{"compound": "La2Au4SnSb3", "space_group": "P-4m2", "method": "ML-r2SCAN", "elastic constant C66 [GPa]": 22.0}
{"compound": "Ca3In2Ga2", "space_group": "C2/m", "method": "ML-r2SCAN", "resistivity scaling figure of merit ρλ for the best axis [×10⁻¹⁶ Ω m²]": 13.8}
{"compound": "RbK2AuO", "space_group": "P4/mmm", "method": "ML-r2SCAN+rVV10 shifted to the HSE06 gap", "coefficient of direct absorption for 589 nm light [per μm]": 6.9}
{"compound": "Ta3Ti2NbMo2C6", "space_group": "I4/mmm", "method": "ML-r2SCAN", "lowest bulk plasmon energy [eV]": 22.0}
{"compound": "BaCaAg2P2", "space_group": "P-3m1", "method": "ML-r2SCAN", "hole-polaron mass m_pol [mₑ]": 0.207}
{"compound": "AgAlTe4", "space_group": "C2/m", "method": "ML-r2SCAN+rVV10", "remark": "probably metallic, and in good metals electrons carry most of the heat", "minimum phonon thermal conductivity [W/m-K]": 0.390}
{"compound": "ZnCr9Fe3", "space_group": "I4/mmm", "method": "ML-r2SCAN", "mean imaginary part of the interband dielectric function from 800 to 2500 nm": 35.8}
{"compound": "amorphous Zr28Hf26Al25Lu21 oxide", "method": "ML-r2SCAN+rVV10", "remark": "a learned potential made the glass", "mean coordination of the cations": 5.92}
{"compound": "NbFe2As2", "space_group": "I4/mmm", "method": "ML-r2SCAN", "universal anisotropy index A^U": 1.02}
{"compound": "Sc6Ta3Mn8V4Co18", "space_group": "Cmmm", "method": "ML-r2SCAN", "net magnetic moment μ [μB/atom]": 1.032}
{"compound": "K3Rb9CaMg9H32", "space_group": "R-3", "method": "ML-r2SCAN", "net magnetic moment μ [μB/atom]": 0.000}
{"compound": "Mg3Zn9SbP2", "space_group": "P-3", "method": "ML-r2SCAN", "absorption cross section per particle volume (C_abs/V) for a small sphere immersed in water, 400 to 700 nm [μm²/μm³]": 9.9}